Machine-learning estimates, not calculations

[estimated HSE06] monoclinic HfO2 in P2_1/c, pair made of Ta on the Hf site and Mn on the Hf site (Ta_Hf–Mn_Hf): E_bind (positive means attraction) for (Mn_Hf-Ta_Hf)⁺ from Mn_Hf⁰ + Ta_Hf⁺ = 0.09 eV